Machine-learning estimates, not calculations

Within ML-r2SCAN+rVV10, Pm-3m TmAu(111) on P63/mmc Pt2B(0001) is found to have a work per unit area to separate the interface into two free surfaces of 3.6 J/m2.
a LiC(101)/AgScSe2(10-10) stack was studied in ML-r2SCAN+rVV10, where its work per unit area to separate the interface into two free surfaces equals 0.4 J/m2.
the CuPd(110)–SnO2-terminated BaSnO3(001) (cubic perovskite type) interface was studied in ML-r2SCAN+rVV10 (remark: this method failed a lab check: a work of adhesion's change between two substrates), where its reversible work per unit area to separate the interface into two free surfaces equals 1.8 J/m2.
Within ML-r2SCAN+rVV10, R-3m Bi4Se3(0001) on Fm-3m Cs2GeF6(111) (remark: this method failed a lab check: work of separation) is found to have a work per unit area to separate the interface into two free surfaces of 0.2 J/m2.
an YGe3(010)/hexagonal ZnS(10-10) stack was studied in ML-r2SCAN+rVV10 (remark: this method failed a lab check: work of separation), where its work per unit area to separate the interface into two free surfaces equals 1.6 J/m2.
Within ML-r2SCAN+rVV10, a Ba2Nb5O9(001)/TiB(001) stack is found to have a work per unit area to separate the interface into two free surfaces of 3.5 J/m2.
Within ML-r2SCAN+rVV10, a Be(0001)/MgCu2(111) stack is found to have a work per unit area to separate the interface into two free surfaces of 3.3 J/m2.
a Cu(111)/CrGeTe3(0001) stack was studied in ML-r2SCAN+rVV10 (remark: this method failed a lab check: work of separation), where its work per unit area to separate the interface into two free surfaces equals 0.9 J/m2.
Fm-3m Ni(100) on Pnna BiTaO4(100) was studied in ML-r2SCAN+rVV10 (remark: this method failed a lab check: work of separation), where its work per unit area to separate the interface into two free surfaces equals 1.9 J/m2.
Within ML-r2SCAN+rVV10, a WSi2(110)/V3B2(110) stack is found to have a work per unit area to separate the interface into two free surfaces of 5 J/m2.
a Zr5Al3C(10-10)/Sr3SiO(100) stack was studied in ML-r2SCAN+rVV10 (remark: this method failed a lab check: work of separation), where its work per unit area to separate the interface into two free surfaces equals 1.2 J/m2.
Within ML-r2SCAN+rVV10, the Re(0001)–C(110) (diamond structure) interface (remark: this method failed its lab check) is found to have a reversible work per unit area to separate the interface into two free surfaces of 5.4 J/m2.
Within ML-r2SCAN+rVV10, the TiN(001)–Al-terminated Nb2AlC(0001) (211 MAX type) interface (remark: this method has passed no lab check, and failed one on pairs that react) is found to have a reversible work per unit area to separate the interface into two free surfaces of 1.7 J/m2.
a CoSi2(110)/Hf2Ge(112) stack was studied in ML-r2SCAN+rVV10, where its work per unit area to separate the interface into two free surfaces equals 3.8 J/m2.
a MoP(10-11)/HfSi2(021) stack was studied in ML-r2SCAN+rVV10, where its work per unit area to separate the interface into two free surfaces equals 3 J/m2.
Within ML-r2SCAN+rVV10, a PdHg(101)/BaTe(100) stack (remark: this method failed a lab check: work of separation) is found to have a work per unit area to separate the interface into two free surfaces of 0.9 J/m2.